Estimated by a model fitted to DFT

indium oxide (In2O3) (No. 206), He hopping between interstitial positions, bixbyite, charge state +2 by surrogate HSE06 hybrid DFT -> migration barrier 1.27 eV
monoclinic gallium oxide, complex formed by substitutional As on the Ga site and substitutional S on the O site by ML-estimated HSE06 hybrid DFT -> binding energy for (As(Ga)–S(O))²⁺ from As(Ga)²⁺ + S(O)⁰ (isolated defects minus complex) 0.15 eV